Machine-learning estimates, not calculations

- CrO2(101)/TiW(111) [bcc (111)]: estimated r2SCAN+rVV10 interface separation energy 5.34 J m⁻²
- R-3m HgIn(10-14) on P4/nmm CuMnAs(100): estimated r2SCAN+rVV10 interface separation energy 1.63 J m⁻²
- Cmcm BaPd(010) on Pm-3m PbTiO3(100): estimated r2SCAN+rVV10 (remark: this method failed a lab check: work of separation) interface separation energy 1.14 J m⁻²
- RuAl(110)/NiSb(10-11): estimated r2SCAN+rVV10 interface separation energy 2.89 J m⁻²
- Nb2GaC(0001)/Pd13Te3(111): estimated r2SCAN+rVV10 interface separation energy 4.47 J m⁻²
- Pa-3 MgSe2(100) on Fm-3m KBr(100): estimated r2SCAN+rVV10 interface separation energy 0.35 J m⁻²
- Nb3B2(100)/PmPo(100): estimated r2SCAN+rVV10 interface separation energy 2.36 J m⁻²
- CuAl(10-1)/YB4(110): estimated r2SCAN+rVV10 interface separation energy 3.42 J m⁻²
- P63/mmc Nb2AlC(0001) on P4/mmm TaRu(101): estimated r2SCAN+rVV10 interface separation energy 4.94 J m⁻²
- FeRh(100)/CsCuO(010): estimated r2SCAN+rVV10 (remark: this method failed a lab check: work of separation) interface separation energy 0.54 J m⁻²
- VFeSb(100)/NaBr(100): estimated r2SCAN+rVV10 interface separation energy 0.77 J m⁻²
- TiH2(101)/HoHg(110): estimated r2SCAN+rVV10 interface separation energy 1.91 J m⁻²
- ferroelectric orthorhombic HfO2(210)/Zr3GeO8(101): estimated r2SCAN+rVV10 interface separation energy 2.95 J m⁻²
- Be(0001) on PbWO4(001) (scheelite structure): estimated r2SCAN+rVV10 (remark: this method failed a lab check: a work of adhesion's change between two substrates) work of interfacial separation per unit area 0.64 J m⁻²
- Fm-3m CaTe(100) on P63mc BeO(11-20): estimated r2SCAN+rVV10 interface separation energy 0.39 J m⁻²
- hexagonal C(0001)/NaF(100): estimated r2SCAN+rVV10 (remark: this method failed a lab check: work of separation) interface separation energy 0.26 J m⁻²